Read every value below as a machine-learned estimate of what the stated method would give, not as a calculation or measurement. Some random noise has been added.

For the Eb (neutral pair from neutral constituents, isolated defects minus complex) of Mo_{Si}–Au_{i} in silicon-I, estimated HSE06 yields 2.91 eV.
If estimated r2SCAN is used for ruthenium(0001) on B-terminated vanadium diboride (0001) with a sheet density of 9.3e14 oxygen atoms per cm² between them (remark: not checked against measurements), the resulting work of separation (relaxed separated slabs minus the joined interface, per unit area, with the impurity on its preferred side) is 0.8 J m⁻².
The binding energy for the nearest-neighbour pair of the O_Se substitutional defect and one nickel atom adsorbed on the sheet in single-layer molybdenum diselenide (remark: all defects neutral), according to estimated HSE06, is about 0.67 eV.
We consider the silver(001)/molybdenum diboride (10-14) interface after the addition of aluminum at 3/4 monolayer coverage (remark: this method has passed no lab check, and failed one on pairs that react), for which the estimated r2SCAN+rVV10 relaxed film-substrate work of separation is 2.7 J m⁻².
